Surrogate-model predictions

Task: estimate the ML-r2SCAN+rVV10 result for ZrSi2(010) on a Nb3Au(100) substrate.
Answer: work of separation 4.89 J m-2

Task: estimate the ML-r2SCAN+rVV10 result for TaNi3(010) on an AuSn(0001) substrate.
Answer: work of separation 3.48 J m-2

Task: estimate the ML-r2SCAN+rVV10 result for a film of Be(0001) on YB6(111) (remark: this method has passed no lab check, and failed one on pairs that react).
Answer: work of separation 2.44 J m-2

Q: What does ML-r2SCAN+rVV10 give for RuAl(110) on LiAlO2(100) (γ-LiAlO2 structure) (remark: this method failed a lab check: a work of adhesion's change between two substrates)?
A: The work of separation is 0.63 J m-2.